Learned estimates of DFT results for real and hypothetical materials (not first-principles results):

formula & symmetry & system & functional & surface energy [J/m²] \\
\hline
WGeS3 & Pnma & (001) surface & ML-r²SCAN & 0.1 \\
Ag$_3$SiS$_4$ & I-42m & (103)-oriented surface & ML-r2SCAN+rVV10 & 0.5 \\
Sc$_8$Re & C2/m & (010)-oriented surface & ML-r²SCAN & 1.2 \\
Rb$_6$Hf$_3$B$_2$O$_{15}$ & C2/m & (021)-oriented surface & ML-r²SCAN & 0.5 \\